Learned estimates of DFT results for materials that may not exist (not simulated directly):

Cs5GeBiP2 in P2_1/c, No. 14 by ML-r2SCAN+rVV10 -> compression modulus 15 GPa
FrRb2DyBi2S6 in P-1, No. 2 by ML-DFT (r2SCAN) -> electron effective mass 0.7 m_e
amorphous Hf0.47Ba0.3B0.12Al0.11O1.59 by ML-r2SCAN+rVV10 (remark: a learned potential made the glass) -> modulus of elasticity 77 GPa
La2ZnN2 in I4/mmm by ML-DFT (r2SCAN) -> compression modulus 103 GPa